Task: estimate the ML-PBE0 result for Ba₃Hf₂O₇ [I4/mmm, #139].
Answer: electronic part of the relative permittivity (εel) 3.91

Task: estimate the ML-DFT (r2SCAN) result for a dilute Fe solute in Hf [P6/mmm].
Answer: solution energy relative to the elemental solute 1.06 eV

Task: estimate the ML-DFT (r2SCAN) result for TbNd₄Si₃PS₁₃ [P2₁, #4].
Answer: mh* 3.9 m_e

Task: estimate the ML-hybrid DFT (HSE06) result for LaAlTe₃ [C2/m, #12].
Answer: predicted band gap 1.30 eV

Task: estimate the ML-GW (G0W0 from HSE06) result for Li₄BiRhO₆ [C2, #5].
Answer: predicted band gap 2.84 eV

Q: What does ML-DFT (r2SCAN) give for Pd₅B₂/ZnTe(001)?
A: The specific interface energy γi is 0.72 J/m2.

Q: What does ML-r²SCAN+rVV10 give for RuAl(110) on TiO2-ended BaTiO3(001) (cubic perovskite structure) (remark: this method failed a lab check)?
A: The work of separation is 1.97 J/m2.

Task: estimate the ML-DFT (r2SCAN) result for TiIn₂Sn₂ [I4₁/amd, #141].
Answer: plasma frequency ωp 3.62 eV

Q: What does ML-r²SCAN+U give for silver indium oxide [R-3m, #166] (remark: without LO-TO splitting)?
A: The highest-frequency Γ mode without LO–TO splitting is 621 cm-1.

Q: What does ML-DFT (r2SCAN) give for YNiGaGe2 [P4/mmm]?
A: The bulk modulus B is 101 GPa.

Task: estimate the ML-r²SCAN with HSE06 band edges result for a Li dopant on a Ca site in ordered Ba₀.₅Ca₀.₅AgTeF [Aea2, #41] (in the growth that favours it most) (remark: further charges may be stable).
Answer: defect formation energy at mid-gap -0.04 eV

Task: estimate the ML-r²SCAN with hybrid band edges result for amorphous Pr2Hf2O7 on GaN (remark: a learned potential made the glass; this method failed a lab check; 4f levels left out).
Answer: CBO (Pr₂Hf₂O₇ minus GaN) 1.74 eV

Task: estimate the ML-DFT (r2SCAN) result for a Hf₂SnB(11-24) slab [P6₃/mmc, #194].
Answer: workfunction 3.80 eV

Q: What does ML-r²SCAN+U and HSE06 give for MgFeGaO₄ [Imma, #74]?
A: The static dielectric constant κ is 12.0.

Q: What does ML-DFT (r2SCAN) give for CaLa₅Al₁₀Zn₂ [C2, #5]?
A: The shear modulus of elasticity is 43.1 GPa.

Q: What does ML-r²SCAN+rVV10 give for amorphous Te-Se-Ge (22 at.% Se and 11 at.% Ge, balance Te) (remark: a learned potential made the glass)?
A: The elastic modulus (E) is 17.9 GPa.